Estimates, from a fitted model

For each compound: ML-estimated band-gap energy [eV]; ML-estimated melting point [K]; ML-estimated electronic permittivity; ML-estimated average atomic volume [Å^3]
K2PdBr6: 1.60 686 4.89 30.1
Li0.9Al0.97Sn0.03Se2: 3.74 1245 4.59 23.1
K2SrNb6Br18: 1.05 929 4.99 28.3
Cs2HgGeTe4: 1.11 855 6.5 39.1
Rb3Nd2Cl9 (R-3c, #167): 6.04 985 2.78 31.2
CdGaSbTe: 0.96 1040 10.7 30.8
CuInS0.26Se1.74: 0.99 1178 8.0 23.8
HfV7O12: 0.35 2076 7.6 10.23
HfTl1.92Na0.08Se3: 0.98 1184 9.5 27.6
Pb0.6Sr0.4S: 1.82 1433 8.2 26.8
NiC2(OP)2: 1.99 836 4.44 15.69
GaTa0.8V0.2O4: 3.85 1615 4.53 10.85
GdLi6ClO4: 5.93 1526 3.21 11.45
As0.95P0.05: 0.70 791 14.8 22.6
CsPdAsS3: 1.73 831 5.3 28.1
CoNb0.91Ta1.09O5.85N0.1: 2.57 1807 5.2 11.36
CsBa4In5Se12: 2.27 1228 5.5 31.4
VCs(IO4)2: 2.53 762 3.95 17.28
Rb4SiSe4: 2.83 963 3.60 35.1
Ti3.8Ge0.2O7: 1.18 1885 6.2 10.84
Bi0.3Gd0.7O0.7H1.6 (Fm-3m, #225): 1.86 1025 6.6 12.77
CuIn0.9Zn0.1Se2 (I-42d, #122): 1.05 1182 8.0 24.0
GaP2F9: 7.25 333 1.92 15.65
TlLu0.98Ga0.02Te2: 0.97 1480 9.4 32.6
Ce0.1Ga0.9As: 1.14 1359 11.9 23.0
Mn0.8Mg2.2Bi2: 0.25 937 14.8 28.0
Cs2.11Na0.89TiF7: 5.17 891 2.15 17.85
PRuAs0.04S0.96: 1.19 1659 16.0 14.95
Sr2Ho2S3O2 (P21/c, #14): 3.36 1906 4.65 21.1
Ga0.98Hg0.02Sb0.9S0.1: 0.67 956 14.0 27.6
AgAl0.75Ga0.25Te2: 1.91 1071 7.5 29.6
CsCoICl2: 2.89 784 3.27 31.1